Estimates for ideal, clean interfaces

Calculations on P63/mcm Y5Ge3(10-10) on Pm-3m SrZrO3(100) with ML-estimated r2SCAN+rVV10 (remark: this method failed a lab check: work of separation) yield a work of separation of 1.84 J/m². Calculations on the BaWO₄(101) [I4₁/a]/GeS(001) [Pnma] interface with ML-estimated r2SCAN+rVV10 yield a work of separation of 0.34 J/m². With ML-estimated r2SCAN+rVV10, we obtain for Pm-3m YbPd(111) on P63/mmc Dy(0001) a work of separation of 2.63 J/m². With ML-estimated r2SCAN+rVV10, we obtain for the V₃Sn(100) [Pm3̄n]/NbSe₃(001) [P2₁/m] interface a work of separation of 2.41 J/m². Calculations on the HfH₂(112) [I4/mmm]/Li₂ZrF₆(101̄1) [P3̄1m] interface with ML-estimated r2SCAN+rVV10 (remark: this method failed a lab check: work of separation) yield a work of separation of 0.7 J/m². Calculations on the Ru(0001) [P6₃/mmc]/Si₂N₂O(100) [Cmc2₁] interface with ML-estimated r2SCAN+rVV10 (remark: this method failed a lab check: work of separation) yield a work of separation of 2.73 J/m². With ML-estimated r2SCAN+rVV10, we obtain for the Ni₃Se₂(011̄2) [R32]/Cr₃C₂(001) [Pnma] interface a work of separation of 2.65 J/m². With ML-estimated r2SCAN+rVV10, we obtain for the Mo₅Si₃(101) [I4/mcm]/Nb₂O₅(100) [C2/c] interface (remark: this method failed a lab check: work of separation) a work of separation of 2.04 J/m². With ML-estimated r2SCAN+rVV10, we obtain for the BaO₂(001) [I4/mmm]/TiPtGe(100) [F4̄3m] interface a work of separation of 0.86 J/m². Calculations on the VRh₃(100) [Pm3̄m]/NbGa₃(101) [I4/mmm] interface with ML-estimated r2SCAN+rVV10 yield a work of separation of 4.23 J/m². Calculations on the TaP(101) [I4₁md]/Nb₅Ge₃(211) [I4/mcm] interface with ML-estimated r2SCAN+rVV10 yield a work of separation of 3.32 J/m². Calculations on Ti(0001) on B-ended ScB2(11−21) (aluminium diboride structure) with ML-estimated r2SCAN+rVV10 (remark: this method has passed no lab check, and failed one on pairs that react) yield a work of separation of 5.29 J/m². With ML-estimated r2SCAN+rVV10, we obtain for the MoTe₂(001) [P2₁/m]/CaAgP(101̄0) [P6̄2m] interface (remark: this method failed a lab check: work of separation) a work of separation of 0.75 J/m². With ML-estimated r2SCAN+rVV10, we obtain for the SiO₂(001) [I4̄2d]/Ag₂GeO₃(001) [P2₁2₁2₁] interface a work of separation of 2.14 J/m². Calculations on the NbIr(110) [P4/mmm]/TaN(101̄1) [P6̄m2] interface with ML-estimated r2SCAN+rVV10 yield a work of separation of 5.34 J/m². With ML-estimated r2SCAN+rVV10, we obtain for the Nb₃Ge(110) [Pm3̄n]/YIr₂(110) [Fd3̄m] interface a work of separation of 6.29 J/m².